Surrogate-model predictions

We ran ML-predicted HSE06 on a nearest-neighbor pair of an extra, interstitial Fe atom and C at an O site in α-Al2O3 (remark: shallow levels aren't counted) and found that its E(0/-1) − E_VBM is 5.7 eV.
When scandium replacing a hafnium atom next to an extra, interstitial cobalt atom in HfO2 [Pca21] is calculated with estimated HSE06, the binding energy of the -2 complex is 0.15 eV.
When C at an O site paired with a Cl_i interstitial in monoclinic ZrO2 [P21/c] is calculated with ML-HSE06, the neutral-state association energy is 1.63 eV.
We ran surrogate HSE06 hybrid DFT on a complex of interstitial vanadium and sulfur on a lattice site in Si (elemental silicon) (remark: shallow levels aren't counted) and found that its charge-state transition level (2+/1+) referenced to the VBM is 0.04 eV.
We ran ML-estimated HSE06 on silver replacing a silicon atom next to scandium on the carbon site in 4H-SiC [P63mc] (remark: shallow levels aren't counted) and found that its transition level above valence band (-1/-2) is 2.19 eV.